Estimated by a model fitted to DFT

| Formula | Symmetry | Case | Method | Result |
|---|---|---|---|---|
| sphalerite ZnTe | - | substitutional Ti on the Zn site next to substitutional As on the Te site | ML-HSE | complex binding energy (positive means attraction) for (As_Te-Ti_Zn)⁰ from As_Te⁻ + Ti_Zn⁺ 0.62 eV |
| monoclinic ZrO2 | P21/c | Zn on Zr's site next to interstitial N | surrogate HSE | complex binding energy (positive means attraction) for (Zn_Zr-Nᵢ)³⁻ from Zn_Zr²⁻ + Nᵢ⁻ 0.05 eV |
| alpha-Al2O3 | R-3c | Y on Al's site next to interstitial C | ML-predicted HSE | complex binding energy (positive means attraction) for (Y_Al-Cᵢ)²⁺ from Y_Al⁰ + Cᵢ²⁺ 0.5 eV |
| c-Si | - | Ni at an interstitial site next to Cu at an interstitial site | ML-estimated HSE | complex binding energy (positive means attraction) for Fermi energy at mid-gap 0.12 eV |
| HfZrO₄ | Pc, No. 7 | substitutional Sr on the Hf site next to substitutional Fe on the Zr site, an ordered alloy | ML-predicted HSE | complex binding energy (positive means attraction) for Fermi energy at the conduction band edge -0.71 eV |
| m-HfO₂ | - | C at an interstitial site next to substitutional Ba on the Hf site | surrogate HSE | complex binding energy (positive means attraction) for (Ba_Hf-Cᵢ)²⁺ from Ba_Hf²⁻ + Cᵢ⁴⁺ 2.84 eV |
| antiferrodistortive SrTiO₃ | - | K at an interstitial site next to a Sr vacancy | ML-HSE | complex binding energy (positive means attraction) for (V_Sr-Kᵢ)⁺ from V_Sr⁰ + Kᵢ⁺ 0.91 eV |
| InGaZnO4 | P2/m | Ca on Zn's site next to Re on Ga's site, an ordered alloy | surrogate HSE | complex binding energy (positive means attraction) for (Ca_Zn-Re_Ga)⁴⁺ from Ca_Zn⁰ + Re_Ga⁴⁺ 0.02 eV |
| α-quartz GeO2 | P3121 | C on O's site next to Lu on Ge's site | ML-HSE | complex binding energy (positive means attraction) for neutral defects 2.02 eV |
| zinc blende AlAs | F-43m, No. 216 | substitutional Zr on the Al site next to substitutional Ca on the Al site | surrogate HSE | complex binding energy (positive means attraction) for neutral defects 1.96 eV |
| h-BN | P63/mmc | C on B's site next to Se on N's site | ML-HSE | complex binding energy (positive means attraction) for Fermi energy at mid-gap -0.13 eV |
| 2H-WSe₂ | P6₃/mmc, No. 194 | H at an interstitial site next to substitutional K on the W site | surrogate HSE | complex binding energy (positive means attraction) for neutral defects 1.88 eV |
| beta-Si₃N₄ | - | substitutional Sn on the Si site next to substitutional P on the Si site | estimated HSE | complex binding energy (positive means attraction) for (P_Si-Sn_Si)³⁻ from P_Si⁻ + Sn_Si²⁻ -0.05 eV |
| 2H-WS₂ | - | W vacancy next to substitutional Sr on the W site | ML-predicted HSE | complex binding energy (positive means attraction) for Fermi energy at the conduction band edge 0.35 eV |
| MgO | Fm-3m, No. 225 | substitutional Zn on the Mg site next to substitutional Fe on the Mg site | ML-estimated HSE | complex binding energy (positive means attraction) for (Fe_Mg-Zn_Mg)⁻ from Fe_Mg⁻ + Zn_Mg⁰ 0.21 eV |
| wurtzite ZnO | P6₃mc, No. 186 | substitutional Li on the Zn site next to substitutional Hf on the Zn site | ML-HSE | complex binding energy (positive means attraction) for (Hf_Zn-Li_Zn)⁺ from Hf_Zn²⁺ + Li_Zn⁻ 1.11 eV |
| ceria (CeO₂) | Fm-3m, No. 225 | vanadium at an interstitial site next to substitutional Mg on the Ce site | surrogate HSE | complex binding energy (positive means attraction) for (Mg_Ce-vanadiumᵢ)²⁻ from Mg_Ce²⁻ + vanadiumᵢ⁰ 0.87 eV |
| α-quartz SiO2 | P3221 | Sb on Si's site next to interstitial C | ML-HSE | complex binding energy (positive means attraction) for neutral defects 2.26 eV |
| C | Fd-3m, No. 227 | F at an interstitial site next to the vacancy | ML-predicted HSE | complex binding energy (positive means attraction) for (V_C-Fᵢ)⁺ from V_C²⁺ + Fᵢ⁻ 5.55 eV |
| zinc-blende InP | F-43m | Li on In's site next to interstitial Na | ML-predicted HSE | complex binding energy (positive means attraction) for (Li_In-Naᵢ)⁰ from Li_In⁻ + Naᵢ⁺ 0.59 eV |
| diamond-cubic Ge | - | Li at an interstitial site next to an O substitutional | ML-predicted HSE | complex binding energy (positive means attraction) for (O_Ge-Liᵢ)⁰ from O_Ge⁻ + Liᵢ⁺ 1.1 eV |
| 4H-SiC | - | substitutional Zr on the Si site next to substitutional S on the C site | estimated HSE | complex binding energy (positive means attraction) for (S_C-Zr_Si)⁰ from S_C⁰ + Zr_Si⁰ 1.26 eV |
| bixbyite In2O3 | Ia-3 | Al on In's site next to interstitial Co | ML-HSE | complex binding energy (positive means attraction) for (Al_In-Coᵢ)²⁺ from Al_In⁰ + Coᵢ²⁺ 0.42 eV |
| zircon-type HfSiO₄ | - | substitutional Ga on the Si site next to substitutional Ag on the Hf site | estimated HSE | complex binding energy (positive means attraction) for (Ag_Hf-Ga_Si)⁴⁻ from Ag_Hf³⁻ + Ga_Si⁻ -0.98 eV |